{"compound": "tin dioxide", "space_group": "P4_2/mnm", "system": "substitutional Al impurity at the Sn site (AlSn)", "method": "ML-PBE0", "remark": "further charges may be stable", "transition level above valence band (0/-1) [eV]": 1.26}
{"compound": "MgIrPd2B", "space_group": "P4/mmm", "method": "ML-r2SCAN", "predicted band gap [eV]": 0.00}
{"compound": "SbAsPCl13", "space_group": "Cmc2_1", "method": "ML-r2SCAN+rVV10", "hole mass [m_e]": 7.4}
{"compound": "SrIn7", "space_group": "Fm-3m", "system": "(100) surface", "method": "ML-r2SCAN", "work function [eV]": 3.66}
{"compound": "Li6VO5Cl", "space_group": "F-43m", "method": "ML-r2SCAN, quasi-harmonic to first order", "mean linear thermal expansion at 300 K by r2SCAN [10⁻⁶/K]": 21.7}
{"compound": "bcc Nb(110) grown on hexagonal Ru(10-11)", "method": "ML-r2SCAN+rVV10", "remark": "this method failed a lab check", "work of separation [J/m²]": 5.82}
{"compound": "solid solution of platinum in iridium at a temperature of 650 K", "method": "ML-r2SCAN", "free energy of segregation to grain boundaries [eV]": -0.32}
{"compound": "K3Dy2YTe6", "space_group": "C2/m", "method": "ML-r2SCAN+rVV10", "formation energy [eV per atom]": -1.66}
{"compound": "F-43m CuI(110) on Aea2 Si2CN4(100)", "method": "ML-r2SCAN+rVV10", "remark": "this method failed a lab check", "work of separation [J/m²]": 0.39}
{"compound": "La3YbIn2Pt9Au28", "space_group": "Imm2", "method": "ML-r2SCAN", "formation energy [eV per atom]": -0.40}
{"compound": "CeEr3ZnBi2S10", "space_group": "C2/c", "method": "ML-r2SCAN+rVV10", "formation energy [eV per atom]": -1.65}
{"compound": "Ba2Sc2Se5", "space_group": "Cmcm", "method": "ML-r2SCAN", "mean electron effective mass [electron masses]": 0.74}
{"compound": "Gd2TeO6", "space_group": "I-42m", "method": "ML-r2SCAN", "shear modulus [GPa]": 54}
{"compound": "amorphous B55Si32Ge13 oxide", "method": "ML-r2SCAN+rVV10", "remark": "a learned potential made the glass", "formation energy [eV/atom]": -2.56}
{"compound": "interface between K(110) and corundum-structured In2O3(0001)", "method": "ML-r2SCAN+rVV10 with HSE06 band edges", "electron barrier [eV]": -0.74}
{"compound": "potassium sulfite", "space_group": "P2_1/c", "system": "substitutional N impurity at the O site (NO), Δμ at the growth limit of lowest defect ΔHf", "method": "ML-r2SCAN with HSE06 band edges", "remark": "further charges may be stable", "formation energy with Fermi level in mid gap [eV]": 2.33}
{"compound": "Ba3HfNb4O15", "space_group": "P4bm", "method": "ML-r2SCAN+rVV10", "hole mass [m_e]": 2.53}
{"compound": "C16H14Cl2Sc2N6O5", "space_group": "P-1", "method": "ML-HSE06", "predicted band gap [eV]": 3.89}
{"compound": "Ho9Fe2MoO21", "space_group": "C2221", "method": "ML-r2SCAN+U", "remark": "without LO-TO splitting", "highest zone-center phonon frequency [cm⁻¹]": 761}
{"compound": "Mg14RaHgO16", "space_group": "P4/mmm", "system": "pair of Ra_Mg and Mg_Ra antisite defects, charge: 0", "method": "ML-r2SCAN", "energy to exchange two nearby atoms [eV]": 3.28}
{"compound": "Sc5Si3/c-BN(001) metal-semiconductor junction", "method": "ML-r2SCAN with HSE06 band edges", "remark": "this method failed a lab check", "electron barrier [eV]": 3.20}
{"compound": "Mo2CuGe4", "space_group": "Cmcm", "method": "ML-r2SCAN", "resistivity at 300 K [μΩ cm]": 58}
{"compound": "two-layer CoTe2 slab", "method": "ML-r2SCAN+rVV10", "remark": "this method failed a lab check", "work of separation [J/m²]": 0.786}
{"compound": "Cs2PtS2", "space_group": "Cmc2_1", "method": "ML-r2SCAN", "static dielectric constant": 9.0}
{"compound": "(101)-oriented Cs2Na3KTa2O8 surface", "space_group": "P1", "method": "ML-r2SCAN", "surface energy [J/m²]": 0.34}
{"compound": "amorphous Ni63B37 oxide", "method": "ML-r2SCAN with HSE06's shift", "remark": "a learned potential made the glass; this method failed a lab check", "predicted Tauc gap [eV]": 4.52}
{"compound": "(103)-oriented ordered Sn0.75Ge0.25O2 surface", "space_group": "P-42_1m", "method": "an ML model of the study of adsorption in HSE06 (starting from r2SCAN's structures)", "adsorption energy of CO by HSE06 [eV]": -0.83}
{"compound": "amorphous Si66Sr34 oxide", "method": "ML-r2SCAN+rVV10", "remark": "a learned potential made the glass", "Young's modulus [GPa]": 62}
{"compound": "Mn11GaSi11CS36", "space_group": "P1", "method": "ML-HSE06", "formation energy [eV per atom]": -0.81}
{"compound": "(121)-oriented BaLaAlGeO6 surface", "space_group": "Pmmm", "method": "ML-r2SCAN", "surface energy [J/m²]": 1.21}
{"compound": "interface between Pt(111) and Al-terminated Ti3AlC2(0001)", "method": "ML-r2SCAN+rVV10", "remark": "this method failed a lab check", "work of separation [J/m²]": 4.85}
{"compound": "a-HfO2 with a crystalline Ru3Sc overlayer", "method": "ML-r2SCAN", "remark": "a learned potential made the glass; this method failed a lab check", "effective work function [eV]": 4.06}